Estimates for ideal, clean interfaces

Q: What does ML-predicted r²SCAN+rVV10 give for a NbAu₂(101̄0)/IrO₂(100) junction?
A: The work of separation W_sep is 5.6 J m⁻².

Task: estimate the ML-predicted r²SCAN+rVV10 result for an Al(111)/Cu₂GeTe₃(121) junction.
Answer: work of separation W_sep 1 J m⁻²

Q: What does ML-predicted r²SCAN+rVV10 give for an ErAs(100)/Pt₃Ge(101) junction?
A: The work of separation W_sep is 2.2 J m⁻².

Task: estimate the ML-predicted r²SCAN+rVV10 result for a CrB(111)/PbS(100) junction (remark: this method failed a lab check: work of separation).
Answer: work of separation W_sep 1.5 J m⁻²

Q: What does ML-predicted r²SCAN+rVV10 give for a Ni(100)/HfSiO₄(110) junction (remark: this method failed a lab check: work of separation)?
A: The work of separation W_sep is 1.2 J m⁻².

Q: What does ML-predicted r²SCAN+rVV10 give for an AuSn(101̄0)/KSmS₂(0001) junction (remark: this method failed a lab check: work of separation)?
A: The work of separation W_sep is 0.3 J m⁻².

Q: What does ML-predicted r²SCAN+rVV10 give for a PrPt₂(111)/Ti₃Al(0001) junction?
A: The work of separation W_sep is 3.6 J m⁻².

Q: What does ML-predicted r²SCAN+rVV10 give for a SnSe(010) (Cmcm)/Sr₃As₄(110) junction?
A: The work of separation W_sep is 0.6 J m⁻².

Q: What does ML-predicted r²SCAN+rVV10 give for Fm-3m SrCl2(110) on Pm-3m RbGeI3(110)?
A: The work of separation W_sep is 0.2 J m⁻².

Q: What does ML-predicted r²SCAN+rVV10 give for Cd(0001) on top of SrVO₃(110) (cubic perovskite type) (remark: this method has passed no lab check, and failed one on pairs that react)?
A: The work of separation W_sep is 0.6 J m⁻².

Task: estimate the ML-predicted r²SCAN+rVV10 result for a Ti₅Si₄(001)/PtAl(110) junction.
Answer: work of separation W_sep 3.5 J m⁻²

Q: What does ML-predicted r²SCAN+rVV10 give for a Ru₇B₃(101̄0)/LaSn₃(100) junction?
A: The work of separation W_sep is 3.1 J m⁻².